ML-r²SCAN predicts that InMgCaLiSe4 (No. 82) has an electronic permittivity by r2SCAN of 4.75.

ML-r2SCAN+rVV10 with HSE06 band edges gives P3121 Te(10-10) on P-6m2 GaSe(0001) a valence offset (film less substrate) of 0.81 eV.

ML-r2SCAN+U gives CoYF6 (No. 2) an estimated band gap of 2.54 eV.

ML-r2SCAN+rVV10 with HSE06 band edges gives Pd(111) on LiNbO3(11−20) (lithium niobate structure) an electron barrier of 1.40 eV.

ML-r2SCAN+rVV10 with HSE06 band edges predicts that Cr(110) on a NaTaO3(001) (orthorhombic perovskite type) substrate has an electron barrier of 0.02 eV.

ML-r²SCAN gives a GaCoSc2(110) slab (No. 225) a surface energy of 1.53 J/m².

ML-r²SCAN predicts that Ni4Ag2Pt (No. 65) has a shear modulus of 60 GPa.

ML-r2SCAN+rVV10 with HSE06 band edges gives a H_i center in GeSiS3 (No. 14) (at the chemical potential limit most favorable to the defect) (remark: further charges may be stable) a formation energy with Fermi level in mid gap of 1.50 eV.

ML-r²SCAN predicts that the (100) surface of MoP (P213) has a work function of 4.49 eV.

ML-r2SCAN+rVV10 gives Pna21 MgGeN2(010) on Cmcm CaPtO3(110) (remark: this method failed a lab check) a work of separation of 2.39 J/m².

ML-r2SCAN+rVV10 predicts that La4N2Te2Se (C2/m) (remark: without LO-TO splitting) has a highest zone-center phonon of 550 cm⁻¹.

ML-r²SCAN predicts that W2AgScSe3S3 (No. 13) (remark: without LO-TO splitting) has a highest zone-center phonon of 401 cm⁻¹.

ML-r2SCAN+rVV10 predicts that amorphous Cu72Ta19Ga9 oxide (remark: a learned potential made the glass) has a Young's modulus of 81 GPa.

ML-r2SCAN+rVV10 predicts that Ge9Te5Se10F6 (Cc) has an electron effective mass of 0.65 electron masses.

ML-r2SCAN+rVV10 predicts that CuAu(101) on a ThO2(110) (fluorite type) substrate (remark: this method failed a lab check) has a work of separation of 0.93 J/m².

ML-r²SCAN predicts that Al11Dy8 (No. 44) has a phonon-limited resistivity at 300 K of 74 μΩ cm.

ML-HSE06 + SOC predicts that the interface of Ga0.875Al0.125Sb with Ga0.25Al0.75Sb, strained to GaSb (001) (remark: this method failed a lab check) has a hole barrier from the first layer into the second of 0.28 eV.

ML-r2SCAN+rVV10 gives the 1L SnSe/Cr(110) interface a unrelaxed work of separation of 4.11 J/m².

an ML model of a dielectric-dependent hybrid + SOC gives Ba0.5Sr0.5HfO3/SrTi0.75Ge0.25O3 on SrZrO3(001) (remark: this method failed a lab check) an electron barrier from the first layer into the second of -1.93 eV.

ML-r²SCAN predicts that Y2AlGaP4 (Pmc21) has an estimated band gap of 0.19 eV.

ML-DD-RSH-CAM gives W on Ni's site in Ni2WO4 (C2/c) (remark: further charges may be stable) a transition level above valence band (+1/0) of 1.55 eV.

ML-r²SCAN gives an AlMg2Sm3(103) slab (No. 123) an adsorption energy of H by r2SCAN of -1.00 eV.

ML-r²SCAN predicts that the (051) surface of Be4SiN4 (Pmm2) has an ionization energy of 5.39 eV.

ML-r2SCAN with HSE06 band edges gives a Li_i center in LiB3O5 (No. 33) (at the chemical potential limit most favorable to the defect) (remark: further charges may be stable) a formation energy with Fermi level in mid gap of 0.75 eV.

ML-r²SCAN predicts that the Ta host with Ti solute at T = 400 K has a free energy of segregation to grain boundaries of -0.41 eV.

ML-r²SCAN predicts that CdZnO2 (No. 59) (remark: without LO-TO splitting) has a highest zone-center phonon of 491 cm⁻¹.

ML-HSE06 + SOC gives the interface of GaSb0.625As0.375 with In0.125Al0.625Ga0.25As0.5Sb0.5, strained to GaSb (110) (remark: this method failed a lab check) an electron barrier from the first layer into the second of 0.52 eV.

ML-r²SCAN gives Pt6Ir8Mo3Ni4 (No. 139) a plasma frequency of 4.08 eV.

ML-HSE predicts that Ba3CeC2N6 (C2/m) has an estimated band gap of 1.79 eV.

ML-r²SCAN predicts that a neutral Va_Mg center in Bi2AgMg (No. 63) (under magnesium-rich conditions) has a formation energy of 0.83 eV.

ML-r²SCAN gives an Al6Ga2Ni(11-21) slab (No. 189) a work function of 4.27 eV.

ML-r2SCAN+rVV10 on a learned potential's paths gives S migration by the interstitial mechanism in KCr5S6 (P1) (path: the easiest) a migration barrier of 0.74 eV.